Machine-learning estimates, not calculations

CdTe (space group F-43m), Ge migration by the vacancy mechanism, zinc-blende, on Cd's site, paired with a vacancy of Cd, charge -2 by estimated r2SCAN meta-GGA -> migration barrier 1.54 eV
Ge, (Bi_Ge + Oᵢ) complex by ML-estimated HSE06 hybrid DFT -> binding energy (positive if they attract) (between neutral defects) 0.01 eV